Crystal & Symmetry & Functional & Remark & Result \\
\hline
Sm3NbO7 & P21/c & ML-HSE06, on the structure from r²SCAN & - & electronic contribution to the relative permittivity at the HSE06 level 4.32 \\
Lu3Si5/Ga2AsSb(110) & - & ML-r²SCAN with HSE06 band edges & this method failed a lab check & n-SBH 0.03 eV \\
In0.0625Al0.625Ga0.3125As0.9375P0.0625/InP heterostructure on a (001) CdS0.125Se0.875 substrate & - & ML-HSE06 with spin–orbit coupling & this method failed a lab check & CBO (InP relative to In0.0625Al0.625Ga0.3125As0.9375P0.0625) -0.40 eV \\
Ca2Pt4Sn3Mg & P-4m2, no. 115 & ML-DFT (r2SCAN) & - & bulk modulus B0 96 GPa \\